Predictions of a model fitted to DFT for real and hypothetical materials (not calculations):

Pm-3m CoAl(110) on Im-3m Mo(110), fit 2 was studied in ML-r2SCAN+rVV10 (remark: this method failed a lab check), where its work per unit area to separate the interface into two free surfaces equals 4.95 J/m^2.
Sr diffusing interstitially in Sr$_3$N$_2$ [Ia$\bar{3}$] (ion charge: 2, path: the easiest) was studied in ML-HSE06 on a learned potential's paths, where its E$_{mig}$ equals 0.65 eV.